According to ML-r²SCAN+rVV10, amorphous Si67Y18B11Zr4 oxynitride with 40% N (remark: a learned potential made the glass) has an elastic modulus of 119 GPa. At the ML-r²SCAN+rVV10 level, amorphous Ti54Fe38Nb8 oxide (remark: a learned potential made the glass) shows an elastic modulus of 110 GPa. At the ML-r²SCAN+rVV10 level, a-ZrO₂-SiO₂-BaO (18 mol% BaO and 17 mol% SiO₂, balance ZrO₂) (remark: a learned potential made the glass) shows an elastic modulus of 94 GPa. At the ML-r²SCAN+rVV10 level, amorphous Nb80B20 oxide (remark: a learned potential made the glass) shows an elastic modulus of 61 GPa. At the ML-r²SCAN+rVV10 level, a-Ga₂O₃-SnO₂-WO₃ (39.7 mol% SnO₂ and 13.2 mol% WO₃, balance Ga₂O₃) (remark: a learned potential made the glass) shows an elastic modulus of 112 GPa. According to ML-r²SCAN+rVV10, amorphous As27Nb51Ga22 (remark: a learned potential made the glass) has an elastic modulus of 129 GPa. According to ML-r²SCAN+rVV10, a-Se₇₅As₂₀S₅ (remark: a learned potential made the glass) has an elastic modulus of 12.8 GPa. According to ML-r²SCAN+rVV10, a-La₂O₃-HfO₂-ZrO₂ (33.1 mol% HfO₂ and 9.4 mol% ZrO₂, balance La₂O₃) (remark: a learned potential made the glass) has an elastic modulus of 91 GPa.